Approximate values: calculated results with some random noise added.

Modelling ScNi2 (100) on a Co2Si (001) substrate with approximate r2SCAN+rVV10, one finds that the work of separation (WoS) is about 4.6 J m-2.
Estimated work of separation (WoS) for Co2FeAl (110) on a FeCo (110) substrate (approximate r2SCAN+rVV10): 5.43 J m-2.
The table lists the approximate r2SCAN+rVV10 work of separation (WoS) for La2Hf2O7 (110) on a rhombohedral GeTe (11-20) substrate as about 0.48 J m-2.
Modelling Cr(110) on NiGe(011) (MnP structure) with approximate r2SCAN+rVV10, one finds that the interfacial cleavage energy is 2.98 J m-2.
In approximate r2SCAN+rVV10, the interfacial cleavage energy associated with Ir (111) on a B-terminated MoB2 (0001) substrate is about 3.82 J m-2.
Method: approximate r2SCAN+rVV10; property: work of separation (WoS); structure: CsF (100) on a P2O5 (100) substrate; value: about 0.15 J m-2.
